{"formula": "LiAgVO4", "sg": "Imma, No. 74", "xc": "ML-G0W0 with spin-orbit coupling", "predicted E_gap [eV]": 1.60}
{"formula": "MgIr2Pt2Pb3O16", "sg": "P2/m", "xc": "ML-DFT-HSE06", "predicted E_gap [eV]": 0.12}
{"formula": "RbLa5PdBr4O6", "sg": "P-1, No. 2", "xc": "ML-DFT-HSE06", "predicted E_gap [eV]": 2.14}
{"formula": "Sc5O2(AsO3)(AsO4)", "sg": "P21, No. 4", "xc": "ML-DFT-HSE06", "predicted E_gap [eV]": 1.56}
{"formula": "Ba3Li4Cr2Fe4O14", "sg": "P3", "xc": "ML-DFT-HSE06", "predicted E_gap [eV]": 3.47}
{"formula": "BaTaF7", "sg": "P21/m, No. 11", "xc": "ML-DFT-HSE06", "predicted E_gap [eV]": 7.92}
{"formula": "ScGeH", "sg": "P-6m2, No. 187", "xc": "ML-DFT-HSE06", "predicted E_gap [eV]": 0.00}
{"formula": "Zr3SnO8", "sg": "P-43m", "xc": "ML-DD-RSH-CAM with spin-orbit coupling", "predicted E_gap [eV]": 6.60}